| compound | space group | case | method | remark | result |
|---|---|---|---|---|---|
| barium manganese sulfide BaMn3S4 | P2/c, no. 13 | manganese antisite on the sulfur site, growth conditions giving the lowest defect formation energy | ML-r²SCAN with HSE06 band edges | further charges may be stable | formation energy with the Fermi level at midgap 2.7 eV |
| GeO | Pca21, no. 29 | aluminum substitutional on germanium, growth conditions giving the lowest defect formation energy | ML-r²SCAN+rVV10 with HSE06 band edges | further charges may be stable | formation energy with the Fermi level at midgap 2.6 eV |
| Zn2SiO4 | Pbca, no. 61 | antimony substitutional on silicon | an ML model of the study of a defect (r²SCAN, against HSE06's band edges) | further charges may be stable | defect formation energy at mid-gap under the most favorable growth conditions 1.0 eV |
| BiInTeS2 | P21/m, no. 11 | nitrogen substitutional on sulfur, growth conditions giving the lowest defect formation energy | ML-r²SCAN+rVV10 with HSE06 band edges | further charges may be stable | formation energy with the Fermi level at midgap 2.1 eV |
| sodium copper zirconium sulfide NaCuZrS3 | Cmcm, no. 63 | aluminum substitutional on zirconium, growth conditions giving the lowest defect formation energy | ML-r²SCAN with HSE06 band edges | further charges may be stable | formation energy with the Fermi level at midgap 0.9 eV |
| magnesium vanadium oxide Mg2V2O7 | P21/c, no. 14 | aluminum substitutional on vanadium, growth conditions giving the lowest defect formation energy | ML-r²SCAN with HSE06 band edges | further charges may be stable | formation energy with the Fermi level at midgap 2.8 eV |
| Be2Al2GaBS8 | I-4 | Al vacancy, in the growth that favours it most | ML-r²SCAN with HSE06 band edges | further charges may be stable | formation energy with the Fermi level at midgap 2.3 eV |
| scandium titanium oxide Sc2TiO5 | Pnma, no. 62 | neodymium substitutional on scandium, growth conditions giving the lowest defect formation energy | ML-r²SCAN with HSE06 band edges | further charges may be stable | formation energy with the Fermi level at midgap 0.9 eV |